Compound, Symmetry, System, Functional, Remark, Result
triclinic W5Y36TeO72, "P-1, #2", -, ML-DFT (r2SCAN), -, high-frequency relative permittivity 4.14
hexagonal TaSi2(10-10) on an orthorhombic LiC(011) substrate, -, -, ML-r²SCAN+rVV10 with HSE06 band edges, this method failed a lab check, Schottky barrier Φn 0.75 eV
In2AsP–a-Nb2O5 interface, -, -, ML-r²SCAN with hybrid band edges, a learned potential made the glass; this method failed a lab check, CBO (Nb2O5 relative to In2AsP) 1.58 eV
monoclinic Nb2Sc3Cu2O12, "P21/c, #14", -, ML-hybrid DFT (HSE06), -, static εr 38.1
monoclinic C6H4LiNO3, "C2/c, #15", -, ML-r²SCAN+rVV10, -, hole effective mass mp* 8.4 m₀
trigonal Sn4Se9, "P-3m1, #164", -, ML-hybrid DFT (HSE06), -, predicted band gap 0.29 eV
tetragonal W2B(101)/cubic GaAs(110), -, -, ML-r²SCAN+rVV10, this method failed a lab check, W_sep 2.69 J/m2
Cd(0001) in contact with Pd2Si(0001), -, -, ML-r²SCAN+rVV10, this method failed a lab check, W_sep 1.89 J/m2
rhombohedral Ga3Co3V2, "R3m, #160", -, ML-DFT (r2SCAN), -, predicted band gap 0.00 eV
body-centered cubic Pd, -, dilute-limit Si incorporation, ML-DFT (r2SCAN), -, solution enthalpy referenced to the pure solute element -1.90 eV
triclinic GeTeO5, "P-1, #2", "neutral Ge monovacancy (V_Ge), Ge-rich", ML-DFT (r2SCAN), -, defect formation enthalpy ΔHf 9.90 eV
"orthorhombic GeS(001)/trigonal CaMg2As2(0001), lattice match 2", -, -, ML-r²SCAN+rVV10, this method failed a lab check, W_sep 0.57 J/m2
amorphous Ge13Se52Te35, -, -, ML-r²SCAN+rVV10, a learned potential made the glass, E_form -0.01 eV per atom
orthorhombic Ni3Ti2Mg, "Cmmm, #65", -, ML-DFT (r2SCAN), -, predicted band gap 0.00 eV
Na3FeN2, Ia-3, "(100) surface, from the bulk band edges", ML-DFT (r2SCAN), -, ionization potential 2.27 eV
triclinic YNbMg2Te6, "P1, #1", -, ML-r²SCAN+U, -, effective mass of electrons 0.92 m₀
orthorhombic In2SrAs2I2, "Pmn21, #31", (0 1 0) slab, ML-r²SCAN+rVV10, -, ionization potential 5.55 eV
4H-SiC–a-Al0.6Pr0.4O1.5 interface, -, -, ML-r²SCAN with hybrid band edges, a learned potential made the glass; this method failed a lab check; 4f levels left out, CBO (Al0.6Pr0.4O1.5 relative to 4H-SiC) 0.82 eV
rhombohedral FeCuRhSr, "R3m, #160", -, ML-DFT (r2SCAN), -, shear modulus 29.2 GPa
CaCu2O4, I41/amd, (103) surface, ML-r²SCAN+U+rVV10, -, ionization potential 5.99 eV
Nb3InBi, P4/nmm, -, ML-r²SCAN+rVV10, -, shear modulus 28.4 GPa
CaCN2, P63/mmc, at 300 K, ML-DFT (r2SCAN), -, phonon thermal conductivity of the isotopically pure crystal 12.0 W m⁻¹ K⁻¹
"In0.0625Al0.5625Ga0.375As/CdxMg1−xSe (x = 0.1875) interface, strained to InP (001)", -, -, ML-HSE06 + SOC, this method failed a lab check, VBO (In0.0625Al0.5625Ga0.375As relative to Cd0.1875Mg0.8125Se) 1.47 eV
RuAsTe, P21, "neutral Ru vacancy, Ru-rich", ML-DFT (r2SCAN), -, defect formation enthalpy ΔHf 3.13 eV
Sr3Cr(BO3)3, R-3, -, ML-r²SCAN+U, -, hole effective mass mp* 12.9 m₀
Ca(111) in contact with B-terminated VB2(0001), -, -, ML-r²SCAN+rVV10, this method failed a lab check, W_sep 3.34 J/m2
tetragonal CdY2Ge2, "P4/mbm, #127", (2 0 1) slab, ML-DFT (r2SCAN), -, vacuum work function 3.82 eV
PuTcB4, Pbam, -, ML-DFT (r2SCAN), -, predicted band gap 0.00 eV
ZrCr2 on CdS(10-10), -, -, ML-DFT (r2SCAN), -, interface energy -0.38 J/m2
Os(0001) on Ti-ended Ti3SiC2(0001) (312 MAX structure), -, -, ML-r²SCAN+rVV10, this method failed a lab check, W_sep 5.93 J/m2
tetragonal Be2Au3Ni, "P4/mmm, #123", -, ML-DFT (r2SCAN), -, ΔEf -0.13 eV per atom
Pm-3m TlBr(110) on R-3m CdCl2(0001), -, -, ML-r²SCAN+rVV10 with HSE06 band edges, -, VBO (TlBr relative to CdCl2) 3.13 eV